According to an ML model of the study of adsorption in HSE06+D4 (starting from r2SCAN's structures), a HgZn3Se2S2(100) slab [C2, No. 5] has an adsorption energy of H by HSE06+D4 of 1.05 eV.

According to ML-r2SCAN+rVV10, 1L-Bi2Se3 on a Sb (01-12) electrode has a unrelaxed work of separation of 0.34 J/m².

At the ML-r2SCAN level, TiCrSi [Pnma, No. 62] shows a phonon-limited resistivity at 300 K of 54 μΩ cm.

At the ML-r2SCAN+rVV10 level, the Sn (100)/CaTiO3 (001) interface (remark: this method failed a lab check) shows a work of separation of 0.62 J/m².

According to ML-r2SCAN+U+rVV10, RbInUCl6 [P-31c, No. 163] has a hole mass of 6.0 m_e.

According to ML-r2SCAN+rVV10 with HSE06 band edges, the Au (001)/BaWO4 (001) interface has an electron barrier of 2.79 eV.

At the ML-r2SCAN level, YB6O6 [P-62m, No. 189] shows an estimated band gap of 0.14 eV.

According to ML-r2SCAN+rVV10, Rb14SnTe21Pb14 [C222, No. 21] has an energy of formation of -0.80 eV/atom.